Machine-learning estimates, not calculations

{"compound": "Al2O3", "space_group": "R-3c", "system": "Sb migration by the interstitial mechanism, corundum, charge +1", "method": "surrogate HSE06 hybrid DFT", "migration barrier [eV]": 1.87}